Neural-network predictions for possibly hypothetical materials (not simulated directly):

ML-HSE06 gives NpYSe4 (P21/c) an estimated bandgap energy of 0.7 eV.
ML-HSE06 gives In2SrBa2Sb4 (C2/m) an estimated bandgap energy of 0.0 eV.